None of the values below was calculated or measured; each is a machine-learned estimate of what the named method would yield. Some random noise has been added.

Checked the ML-predicted r2SCAN meta-GGA interfacial segregation energy for the Pt_i defect at the interface between Er2Pt (relaxed from COD 1524412) and SiGe(110) (remark: an idealized interface) and got -2.27 eV.
With the ML-predicted r2SCAN meta-GGA functional, the best-site segregation energy for an extra C atom between lattice sites at an interface site in the Ru (hcp)/SiGe(100) stack (remark: an idealized interface) works out to -2.3 eV.
Evaluating the dopant segregation energy for an extra Co atom between lattice sites where NiGa (CsCl type) meets SiGe(100) (remark: an idealized interface) with ML-predicted r2SCAN meta-GGA gives -2.0 eV.
The ML-predicted r2SCAN meta-GGA value of the segregation energy (negative when the best interface site is more stable than a site inside the semiconductor) for the As_Si substitutional defect sitting between the Lu film and the Si(111) surface (remark: an idealized interface) is about -1.21 eV.
In this work, the segregation energy for one Te atom in place of a host Si atom at the Si(100) face beneath a layer of a-Hf2La2O7 (remark: an idealized interface; a learned potential made the glass) at the ML-predicted r2SCAN meta-GGA level is about -0.5 eV.
Note that the ML-predicted r2SCAN meta-GGA bulk-to-interface transfer energy (dopant energy at the best interface site minus that in the semiconductor) for a substitutional As atom at the Si(110) face beneath a layer of Ca (remark: an idealized interface) is -1.4 eV.
The interfacial dopant segregation energy that ML-predicted r2SCAN meta-GGA assigns to interstitial Au at the interface of Ge(110) with an overlayer of ErAs (remark: an idealized interface) is -3.41 eV.
If you need the segregation energy for a single Ga atom replacing Ge at the interface that Ge(100) forms with CaGe (CrB type) (remark: an idealized interface), ML-predicted r2SCAN meta-GGA gives -0.2 eV.
With ML-predicted r2SCAN meta-GGA, the segregation energy (dopant energy at the best interface site minus that inside the semiconductor) for a single Al atom replacing Si at the buried interface of a-Hf2La2O7-covered Si(100) (remark: an idealized interface; a learned potential made the glass) is -1.0 eV.
